Machine-learning estimates, not calculations

Q: What does ML-predicted r2SCAN+rVV10 give for CoPt(001) (P4/mmm) on top of LaCuO3(10-14) (R-3c)?
A: The W_sep is 3.41 J/m².

Q: What does ML-predicted r2SCAN+rVV10 give for niobium nitride (10-10) (P-6m2) on top of XeF3(10-1) (P2_1/c) (remark: this method failed a lab check: work of separation)?
A: The W_sep is 1.63 J/m².

Q: What does ML-predicted r2SCAN+rVV10 give for Fm-3m PbTe(100) on R-3c NdAlO3(01-12)?
A: The W_sep is 0.7 J/m².

Task: estimate the ML-predicted r2SCAN+rVV10 result for YAg(110) (Pm-3m) on top of IrGe(101) (Pnma).
Answer: W_sep 3.07 J/m²

Q: What does ML-predicted r2SCAN+rVV10 give for nickel ditelluride (0001) (P-3m1) on top of ScPtSb(100) (F-43m) (remark: this method failed a lab check: work of separation)?
A: The W_sep is 1.03 J/m².

Task: estimate the ML-predicted r2SCAN+rVV10 result for LuRh2(100) (Fd-3m) on top of CuAl(11-2) (C2/m).
Answer: W_sep 3.88 J/m²

Q: What does ML-predicted r2SCAN+rVV10 give for YGa2(0001) (P6/mmm) on top of lutetium titanate (110) (Fd-3m) (remark: this method failed a lab check: work of separation)?
A: The W_sep is 1.67 J/m².

Task: estimate the ML-predicted r2SCAN+rVV10 result for LaMg(110) (Pm-3m) on top of SiGe(110) (F-43m) (remark: this method failed a lab check: work of separation).
Answer: W_sep 2.72 J/m²